Machine-learning estimates for materials that may not exist (not first-principles results):

[ML-HSE06 hybrid DFT] Ra3Al2P4 (C2/c), interstitial P (remark: further charges may be stable): acceptor level (0/-) above E_v = 0.86 eV
[ML-r2SCAN meta-GGA] Ce₃TeN₂ (Fm3̄m), (100)-oriented surface: work function Φ = 2.41 eV
[ML-r²SCAN+rVV10 with HSE06 band edges] platinum diphosphide (110) covered by lithium telluride (110): VBM of Li₂Te relative to PtP₂ = -0.64 eV
[ML-r²SCAN with hybrid band edges] a-La₀.₈Al₀.₂O₁.₅/Si₃Ge heterojunction (remark: a learned potential made the glass; this method failed a lab check): CBM of La₀.₈Al₀.₂O₁.₅ relative to Si₃Ge = 2.23 eV
[ML-HSE06 hybrid DFT] In₂TeSe₂ (R3m): estimated bandgap = 1.00 eV
[ML-r²SCAN+rVV10 with HSE06 band edges] Bi₂GeTe₄(0001) covered by bismuth telluride (0001): VBM of Bi₂Te₃ relative to Bi₂GeTe₄ = -0.25 eV
[ML-r²SCAN+rVV10 with HSE06 band edges] film of lutetium(101̄0) on CaGeN₂(001) (remark: this method failed a lab check): n-type barrier height = 1.74 eV
[ML-r²SCAN+rVV10] Ag₅AuSe₆ (P1̄): free-carrier plasma frequency = 2.58 eV